Properties predicted by machine learning

Calculations on 1L BiOCl on an AuIn2(111) electrode with ML-r2SCAN+rVV10 with HSE06 band edges (remark: this method failed a lab check) yield a barrier height Φ_Bn of -0.3 eV.
Calculations on 1L MoSe2 on a Rh(100) electrode with ML-r2SCAN+rVV10 with HSE06 band edges (remark: this method failed a lab check) yield a barrier height Φ_Bn of 0.9 eV.
With ML-r2SCAN+rVV10 with HSE06 band edges, we obtain for 1L SnSe2 on an In(101) electrode (remark: this method failed a lab check) a barrier height Φ_Bn of 0.0 eV.
Calculations on monolayer PtSe2 on ZrSiTe with ML-r2SCAN+rVV10 with HSE06 band edges (remark: this method failed a lab check) yield a barrier height Φ_Bn of 0.9 eV.
With ML-r2SCAN+rVV10 with HSE06 band edges, we obtain for 1L arsenene on a Mo(111) electrode (remark: this method failed a lab check) a barrier height Φ_Bn of 1.1 eV.
Calculations on 1L phosphorene on a Mo(111) electrode with ML-r2SCAN+rVV10 with HSE06 band edges (remark: this method failed a lab check) yield a barrier height Φ_Bn of 0.8 eV.
Calculations on 1L α-In2Se3 (octahedral In down) on a Sn(100) electrode with ML-r2SCAN+rVV10 with HSE06 band edges (remark: this method failed a lab check) yield a barrier height Φ_Bn of -0.5 eV.
With ML-r2SCAN+rVV10 with HSE06 band edges, we obtain for 1L HfSe2 on a WSi2(110) electrode (remark: this method failed a lab check) a barrier height Φ_Bn of 0.2 eV.
With ML-r2SCAN+rVV10 with HSE06 band edges, we obtain for 1L HfS2 on a Cd(10-10) electrode (remark: this method failed a lab check) a barrier height Φ_Bn of 0.3 eV.
With ML-r2SCAN+rVV10 with HSE06 band edges, we obtain for monolayer MoSi2N4 on Mo(100) (remark: this method failed a lab check) a barrier height Φ_Bn of -0.1 eV.
With ML-r2SCAN+rVV10 with HSE06 band edges, we obtain for 1L WSe2 on a VTe2 electrode (remark: this method failed a lab check) a barrier height Φ_Bn of 1.3 eV.
Calculations on 1L α-In2Se3 (tetrahedral In down) on a NiTe2 electrode with ML-r2SCAN+rVV10 with HSE06 band edges (remark: this method failed a lab check) yield a barrier height Φ_Bn of 0.6 eV.
Calculations on 1L phosphorene on a Co(0001) electrode with ML-r2SCAN+rVV10 with HSE06 band edges (remark: this method failed a lab check) yield a barrier height Φ_Bn of 0.6 eV.
Calculations on monolayer h-BN on VSe2 with ML-r2SCAN+rVV10 with HSE06 band edges (remark: this method failed a lab check) yield a barrier height Φ_Bn of 3.9 eV.
With ML-r2SCAN+rVV10 with HSE06 band edges, we obtain for 1L HfS2 on an Os(10-10) electrode (remark: this method failed a lab check) a barrier height Φ_Bn of 0.6 eV.